compound & space group & theory & result \\
\hline
Cr₂Se₆Tl₂U & C2/m, monoclinic & ML-r2SCAN shifted to the HSE06 gap & direct-transition absorption coefficient α(589 nm) 10.7 per μm \\
Tl$_3$Co$_7$Pd$_7$Se$_2$S$_{29}$ & P4$_2$/m, tetragonal & ML-r2SCAN+rVV10 & imaginary part of the interband dielectric function at 2 eV 11.6 \\
Ca2Hf4Sn3P2N3 & I4/mmm & ML-r2SCAN meta-GGA & reflectivity at the dip wavelength 40.0 % \\
hexagonal GaN (11$\bar{2}$0)/cubic ZnS (110) stack & - & ML-r2SCAN+rVV10 with HSE06 band edges & conduction-band edge of GaN above that of ZnS -0.46 eV \\